ML-HSE gives SiSrYON glass (23.4 at.% Si, 9.5 at.% Sr, 6.7 at.% Y, 48.3 at.% O and 12.1 at.% N) (remark: a learned potential made the glass) an estimated gap with tail states of 4.5 eV.